Estimates, from a fitted model

# ML-estimated volume per atom [Å³]; ML-estimated characteristic Debye temperature [K]; ML-estimated thermal conductivity [W/(m K)]; ML-estimated ΔH_f [eV atom⁻¹]; ML-estimated point of fusion [K]
As₃K₃F₂₂: 14.33 183 1.90 -2.4 409
ClF₄O₇: 14.13 194 1.33 -0.31 205
Mo₂BaPrO₈ (space group Pbca): 15.82 298 2.15 -2.7 1569
LuYCo₄: 15.39 297 14.4 -0.28 1576
Cs2SiSe3: 36.8 122 0.64 -1.2 926
SnZn₃Sm₂BaO₉: 13.38 404 1.94 -2.7 1796
K₈TiGe₅Sn: 33.4 193 0.67 -0.31 868
Ag₂ZnFeC₆As₆: 20.9 214 2.47 0.65 765
Zn2CrO4: 10.77 472 2.90 -1.9 1593
PdC18BiF15: 13.77 207 1.95 -0.80 549
Cu₃Co₄S₂₄P₆: 20.8 274 2.30 -0.38 886
NaAsH4NO3F: 10.43 340 1.08 -1.2 561
CsBiO2: 23.7 149 1.10 -1.4 1023
MnGdCeF₉: 13.86 323 1.79 -3.9 1253
F₃₄Nb₄NiS₂Si: 14.58 233 1.05 -2.7 458
NiCsC₃S₃O₃: 20.6 214 2.01 -0.8 751
CeCs₂N₆O₁₈: 15.09 207 1.43 -0.9 571
CdNaCl₃: 24.2 204 0.97 -1.6 697
Mg₃Mo₁.₈W₀.₂Al₁₈: 16.90 459 5.5 -0.16 1257
PC₄S₄N₄Br₂F₆: 18.26 175 1.39 -0.51 333
CdO₆B₂SBiBr: 15.25 279 1.39 -1.8 1077
Nd10Ga5Br4: 27.3 235 3.83 -1.1 1442
Mo₂Cs₃F₉: 19.33 201 1.24 -2.9 947
NaF13: 14.54 195 1.51 -0.56 161